compound & symmetry & system & theory & remark & result \\
\hline
Ca2 Mn1 Sn2 & C2/m, no. 12 & - & ML-r2SCAN & - & E$_{f}$ -0.58 eV/atom \\
P2$_{1}$ Te$_{2}$O$_{5}$(001)/I$\bar{4}$2d CdSiAs$_{2}$(101) stack & - & - & ML-r2SCAN+rVV10 with HSE06 band edges & - & valence band discontinuity ΔE$_{v}$ (positive if higher in Te$_{2}$O$_{5}$) -2.73 eV \\
Ag4 Ge1 Hg1 Se7 Si1 & Cc, no. 9 & - & ML-r2SCAN & - & bulk modulus B 43.4 GPa \\
6H-SiC(0001) contacted by RuGa & - & - & ML-r2SCAN & - & energy per unit interface area 1.53 J m⁻² \\
Ca2Ag2In3 & C2/m & (101) surface & ML-r2SCAN & - & WF 3.51 eV \\
Ge1 Rh5 Sn1 & P4/mmm, no. 123 & - & ML-LDA & - & bulk modulus B 238 GPa \\
amorphous Ta78Al22 oxide & - & - & ML-r2SCAN & a learned potential made the glass & DC dielectric constant 15.1 \\
amorphous germanium-antimony-tellurium (6 at.% Ge, 9 at.% Sb and 85 at.% Te) & - & - & ML-r2SCAN with HSE06's shift & a learned potential made the glass; this method failed a lab check & predicted Tauc gap energy E$_{T}$ 0.49 eV \\